BaMgAsF in P4/nmm, Te on As's site, in the growth that favours it most by ML-r²SCAN with HSE06 band edges (remark: further charges may be stable) -> ΔH_f (E_F = E_VBM + E_g/2) -0.05 eV